# Learned estimates of DFT results for known or invented materials (not calculations)

Calculations on the neutral O vacancy (V<sub>O</sub>) in monoclinic O<sub>4</sub>SiZr (P2/c, #13) (at the O-rich extreme) with ML-DFT-r2SCAN yield a formation energy of 6.25 eV. Calculations on orthorhombic AlCdNi<sub>2</sub>Ru<sub>2</sub>Zn<sub>3</sub> (Amm2, #38) with ML-DFT-r2SCAN yield an unscreened plasma frequency of 3.43 eV. With ML-r2SCAN+rVV10 with HSE06 band edges, we obtain for Pm-3m HfIr<sub>3</sub>(100)/Pnma PbCl<sub>2</sub>(001), lattice match 3 (remark: this method failed a lab check) an n-type Schottky barrier of 1.12 eV. With ML-DFT-HSE06, we obtain for P vacancy in NaCdP (P4/nmm) (remark: further charges may be stable) a (-1/0) charge transition level above the VBM of 1.17 eV. Calculations on amorphous Si62B23Al15 oxynitride with 56% N with ML-DFT-r2SCAN (remark: a learned potential made the glass) yield a dielectric constant κ (static) of 6.50. Calculations on monoclinic As<sub>2</sub>Ge<sub>2</sub>O<sub>3</sub>S<sub>3</sub> (Cm, #8) with ML-r2SCAN+rVV10 yield a hole eff. mass of 1.17 m_e. With ML-DFT-r2SCAN, we obtain for amorphous SiO2/HfO2 with an oxide layer of 75% Ge and 25% Ag (remark: a learned potential made the glass; this method failed a lab check; the HfO2 is largely crystalline) a ΔVt of -0.489 V. Calculations on TiBa deposited on ZrO<sub>2</sub> with ML-DFT-r2SCAN (remark: a learned potential made the glass; this method failed a lab check) yield a metal gate effective work function of 3.56 eV.